Values estimated by a neural network for real and hypothetical materials (not first-principles results).

Task: estimate the ML-DFT (r2SCAN) result for Cr2CoSi3 (Pnma).
Answer: predicted bandgap 0.0 eV

Q: What does ML-DFT (r2SCAN) give for a (001)-oriented surface of AgSi2Sb3 (Immm)?
A: The E_surf is 0.3 J m-2.

Q: What does ML-r2SCAN with HSE06 band edges give for Ti on Hf's site in Hf2PdPtSn2 (Pm) (remark: further charges may be stable)?
A: The (+1/0) donor level above the valence band is 0.0 eV.

Task: estimate the ML-DFT (r2SCAN) result for Zr2FePdSn2 (I-42d).
Answer: static relative permittivity 31

Q: What does ML-r2SCAN+rVV10 on a learned potential's paths give for beryllium vacancy migration in AgBeAlTe3 (P21) (ion charge: 2, path: the easiest)?
A: The Em is 1.2 eV.

Task: estimate the ML-r2SCAN+rVV10 result for amorphous silicon tungsten phosphorus oxide (W/(Si+W+P) = 0.29, P/(Si+W+P) = 0.07) (remark: a learned potential made the glass).
Answer: formation energy per atom (E_form) -2.6 eV atom⁻¹

Q: What does ML-DFT (r2SCAN) give for the SiO2–crystalline VAlC2 interface (remark: a learned potential made the glass)?
A: The unrelaxed work of adhesion is 1.6 J m-2.

Q: What does ML-HSE06+SOC give for the In0.5Al0.5As/In0.625Ga0.375As heterojunction, (110) orientation, at the in-plane lattice constant of InP (remark: this method failed a lab check)?
A: The valence band step from the second layer to the first layer is -0.3 eV.

Task: estimate the ML-hybrid DFT (HSE06) result for CsV3[AsSb2O8(OH)2]2·2H2O (C2/m).
Answer: high-frequency dielectric constant ε∞ 3.4

Q: What does ML-DFT (r2SCAN) give for the (110) surface of SiAgGeAs3 (Pna21)?
A: The CO adsorption energy using the regularized-restored SCAN (r²SCAN) functional is -0.5 eV.

Q: What does ML-r2SCAN+rVV10 give for a (001)-oriented surface of Pd7CuSb2 (P21/m)?
A: The WF is 4.8 eV.

Task: estimate the ML-r2SCAN+U result for Zn2MnGeO6 (Cm).
Answer: E_form -1.8 eV atom⁻¹

Q: What does ML-r2SCAN+rVV10 give for P42/mnm TaO2(101) on Immm K2PtS2(011), fit 2 (remark: this method failed a lab check)?
A: The work of separation (WoS) is 0.7 J m-2.

Q: What does ML-DFT (r2SCAN) give for a neutral missing sulfur atom in Er2ZrS5 (Pnma) (S-rich conditions)?
A: The ΔEf is 3.5 eV.

Q: What does ML-HSE06+SOC give for the InAs/In0.75Al0.25As0.4375P0.5625 heterojunction, (001) orientation, at the in-plane lattice constant of InP (remark: this method failed a lab check)?
A: The conduction band step from the first layer to the second layer is 0.6 eV.

Task: estimate the ML-r2SCAN+rVV10 with HSE06 band edges result for Pb(111)/rutile-type MgF2(100).
Answer: n-SBH 1.8 eV

Q: What does ML-DFT (r2SCAN) give for TiTa2Al2 (P4/mbm)?
A: The Drude plasma energy ħΩ_p is 3.7 eV.

Task: estimate the ML-r2SCAN with hybrid band edges result for amorphous Hf0.9Al0.1O1.95 on InAlAs2 (remark: a learned potential made the glass; this method failed a lab check).
Answer: conduction-edge offset (insulator relative to the semiconductor) 1.9 eV

Task: estimate the ML-r2SCAN+rVV10 result for HfW2(111) grown on AgAlO2(10-10) (remark: this method failed a lab check).
Answer: work of separation (WoS) 3.2 J m-2

Task: estimate the ML-DFT (r2SCAN) result for a (10-11)-oriented surface of Hf2Te (P63/mmc).
Answer: C adsorption energy (r2SCAN) 0.7 eV

Task: estimate the ML-DFT (r2SCAN) result for the HfO2–NiZn interface (remark: a learned potential made the glass).
Answer: unrelaxed work of adhesion 1.2 J m-2

Q: What does an ML model of the study of adsorption in HSE06+D4 (starting from r2SCAN's structures) give for the (010) surface of AgFeF4 (Cmcm)?
A: The adsorption energy E_ads of CO calculated using HSE06 with the D4 dispersion correction is -0.5 eV.

Q: What does ML-DFT (PBEsol) give for a (110)-oriented surface of Ti5MoPt4 (P4/mmm)?
A: The WF is 4.3 eV.

Task: estimate the ML-r2SCAN+rVV10 result for a (210)-oriented surface of Rb4HI2Cl (Pccn).
Answer: E_surf 0.2 J m-2

Task: estimate the ML-r2SCAN+rVV10 result for the HfAgAs2Te6 homobilayer (remark: this method failed a lab check).
Answer: reversible work of separation per unit interface area 0.35 J m-2

Q: What does ML-r2SCAN+rVV10 with HSE06 band edges give for BaSe3(100) on a cubic CdSe(110) substrate, lattice match 2?
A: The valence band step from the substrate to the film is 0.0 eV.

Q: What does ML-r2SCAN+rVV10 with HSE06 band edges give for the monolayer InSe/Mo(100) interface (remark: this method failed a lab check)?
A: The n-SBH is 1.1 eV.

Task: estimate the ML-HSE06+SOC result for the In0.5625Al0.4375As0.125P0.875/In0.125Ga0.875As0.8125P0.1875 heterojunction, (001) orientation, at the in-plane lattice constant of GaAs (remark: this method failed a lab check).
Answer: valence band step from the second layer to the first layer -0.5 eV

Task: estimate the ML-r2SCAN+rVV10 result for Ta2GaC(0001) grown on Cu2ZnSnSe4(100) (remark: this method failed a lab check).
Answer: work of separation (WoS) 3.0 J m-2

Task: estimate the ML-r2SCAN+rVV10 result for amorphous As27P6Se67 (remark: a learned potential made the glass).
Answer: mass density ρm 4.3 g/cm3

Q: What does ML-r2SCAN+rVV10 with HSE06 band edges give for fluorine at the strontium position in SrSc2TiS6 (P21/c) (remark: further charges may be stable)?
A: The acceptor ionization energy (0/-1) is 0.5 eV.

Task: estimate the ML-DFT (r2SCAN) result for the ZrO2–crystalline V3ZrC4 interface (remark: a learned potential made the glass).
Answer: unrelaxed work of adhesion 1.7 J m-2